compound  space group  case  functional  result
Cu2ZnTiS4  I-42m  temperature: 300  ML-DFT (r2SCAN)  average LTC at room temperature excluding isotope scattering, from r2SCAN Boltzmann transport calculations 5.7 W m⁻¹ K⁻¹
Cs<sub>2</sub>AsOF<sub>5</sub>  I4mm  for T = 300 K  ML-DFT (r2SCAN)  lattice thermal conductivity without isotope scattering 0.63 W m⁻¹ K⁻¹